compound  space group  functional  result
Al2Sn2O7  C2/m  ML-r2SCANh  clamped-ion dielectric permittivity ε(∞) 3.22
Ca2Mg3Si4GeH12  C2/m  ML-DFT-r2SCAN  ion-clamped dielectric constant (r²SCAN) 5.69
Sr$_{3}$PtSe$_{2}$  Immm, #71  ML-DFT-HSE06  clamped-ion dielectric permittivity ε(∞) 5.86
VAlGe$_{30}$C$_{32}$  P$\bar{4}$3m, #215  ML-DFT-r2SCAN  ion-clamped dielectric constant (r²SCAN) 8.1
Ca$_{2}$HfO$_{4}$  Pnma, #62  ML-DFT-r2SCAN  clamped-ion dielectric permittivity ε(∞) 3.30
CaLa$_{2}$SnO$_{6}$  R$\bar{3}$, #148  ML-DFT-HSE06  clamped-ion dielectric permittivity ε(∞) 3.92
BaNb$_{2}$O$_{6}$  Amm2, #38  ML-DFT-r2SCAN  clamped-ion dielectric permittivity ε(∞) 5.11
K4Na2O3  R-3m  ML-r2SCAN and r2SCAN+rVV10  clamped-ion dielectric permittivity ε(∞) 2.91
KH$_{3}$PO$_{3}$F  P2$_{1}$/c, #14  ML-r2SCAN and r2SCAN+rVV10  clamped-ion dielectric permittivity ε(∞) 2.15
Li$_{4}$Mg(NH$_{2}$)$_{6}$  C222$_{1}$, #20  ML-DFT-HSE06  clamped-ion dielectric permittivity ε(∞) 2.51
PbZr$_{15}$O$_{32}$  P1, #1  ML-DFT-HSE06  clamped-ion dielectric permittivity ε(∞) 4.64
Dy$_{2}$ZnSiO$_{6}$  P2$_{1}$/c, #14  ML-DFT-HSE06  clamped-ion dielectric permittivity ε(∞) 3.85
NiIrF$_{6}$  P$\bar{3}$1c, #163  ML-DFT-HSE06  clamped-ion dielectric permittivity ε(∞) 2.90
RbNbO$_{3}$  P2$_{1}$/c, #14  ML-DFT-r2SCAN  ion-clamped dielectric constant (r²SCAN) 3.47
LaMg3N3  Pc  ML-DFT-r2SCAN  ion-clamped dielectric constant (r²SCAN) 6.30
Ra2FeScO5  Imma  ML-DFT-HSE06  clamped-ion dielectric permittivity ε(∞) 4.21
Cs$_{2}$CdO$_{4}$  I4$_{1}$/a, #88  ML-DFT-r2SCAN  clamped-ion dielectric permittivity ε(∞) 3.19
Rb$_{2}$MgCdF$_{6}$  Fm$\bar{3}$m, #225  ML-DFT-r2SCAN  clamped-ion dielectric permittivity ε(∞) 2.21
U$_{2}$Ga$_{4}$Hg$_{2}$PbSe$_{9}$  P2$_{1}$, #4  ML-DFT-r2SCAN  clamped-ion dielectric permittivity ε(∞) 9.7
LiAgO  I4/mmm, #139  ML-DFT-r2SCAN  ion-clamped dielectric constant (r²SCAN) 4.97
KPt2BiO6  R3  ML-DFT-r2SCAN  ion-clamped dielectric constant (r²SCAN) 7.09
MgZn$_{3}$O$_{4}$  Cmmm, #65  ML-DFT-HSE06  clamped-ion dielectric permittivity ε(∞) 3.93
BaSr$_{3}$Zr$_{4}$O$_{12}$  P321, #150  ML-r2SCANh  clamped-ion dielectric permittivity ε(∞) 4.07
Mg$_{4}$BeSe$_{5}$  C2/m, #12  ML-DFT-r2SCAN  ion-clamped dielectric constant (r²SCAN) 6.03
Ca$_{5}$CdS$_{6}$  C2/m, #12  ML-DFT-HSE06  clamped-ion dielectric permittivity ε(∞) 4.84
Tl$_{8}$SnGeSe$_{4}$S$_{4}$  P$\bar{1}$, #2  ML-HSEsol  clamped-ion dielectric permittivity ε(∞) 8.7
ZnPO$_{3}$F  P$\bar{1}$, #2  ML-DFT-r2SCAN  clamped-ion dielectric permittivity ε(∞) 2.48
GdFeAg2O4  P-3m1, no. 164  ML-r2SCAN+U and HSE06  clamped-ion dielectric permittivity ε(∞) 5.18
Rb6Na3Al2In3Sb8  Ibam  ML-DFT-r2SCAN  ion-clamped dielectric constant (r²SCAN) 7.77
Sr$_{2}$Ge$_{2}$Se$_{5}$  P2$_{1}$/c, #14  ML-r2SCAN and r2SCAN+rVV10  clamped-ion dielectric permittivity ε(∞) 6.60
NiVO4  P2/c  ML-DFT-HSE06  clamped-ion dielectric permittivity ε(∞) 9.3
Lu$_{3}$Au$_{3}$Sb$_{4}$  I$\bar{4}$3d, #220  ML-DFT-r2SCAN  ion-clamped dielectric constant (r²SCAN) 23.3